| formula | symmetry | theory | result |
|---|---|---|---|
| CrBi2Br3O3 | Pnma | ML-r2SCAN+rVV10 | single-crystal elastic constant C44 21.3 GPa |
| PtIn2GeS5 | P32 | ML-r2SCAN+rVV10 and r2SCAN | polaron binding energy Ep (holes) 32 meV |
| post-spinel magnesium manganese(III) oxide | Pbcm, orthorhombic | ML-r2SCAN+U | phonon free energy Fph(50 K) 70.0 meV atom⁻¹ |
| I18 N2 Ni1 O8 S2 | Pc, monoclinic | ML-r2SCAN+rVV10 | electron effective mass along c 4.4 m_e |
| CaRuCu | Imma | ML-DFT-r2SCAN | absorptance averaged over the solar spectrum in the opaque limit 38.3 % |
| Ag2 Ca6 Ga1 Ni6 Y2 | P4/nmm, tetragonal | ML-DFT-r2SCAN | predicted E_gap with SO coupling 0.00 eV |
| B1 Bi3 O3 Se3 | C2/m, monoclinic | ML-DFT-r2SCAN | zero-point energy (ZPE) 51.0 meV atom⁻¹ |
| Ca2 Ir1 O4 | I4_1/acd, tetragonal | ML-DFT-r2SCAN | Im ε_inter at ħω = 0.5 eV 1.86 |
| cubic Rb2O (111)/KS (010) (Immm) | - | ML-r2SCAN+rVV10 | interface dipole barrier -0.83 eV |
| Ba5 Ge2 Sn1 | I4/mcm, tetragonal | ML-DFT-r2SCAN | single-crystal elastic constant C44 15.9 GPa |
| Ag3ZnTi4 | Immm | ML-DFT-r2SCAN | Im ε_inter at ħω = 0.75 eV 46.6 |
| B6 Ba1 Ni12 | R-3m, rhombohedral | ML-DFT-r2SCAN | longitudinal sound velocity 6.42 km s⁻¹ |
| Na4 O10 U1 | I4/m, tetragonal | ML-r2SCAN+U | saturation magnetization 0.034 T |
| La3Sc6In4Sn13 | Pm | ML-DFT-r2SCAN | Im ε_inter at ħω = 1 eV 43.3 |
| I1 O12 Pb5 V3 | P6_3/m, hexagonal | ML-r2SCAN+rVV10 | calculated density 7.14 g cm⁻³ |
| Cs1 O19 P5 Si3 | Cm, monoclinic | ML-DFT-r2SCAN | max. e31,f (clamped film) 0.196 C m⁻² |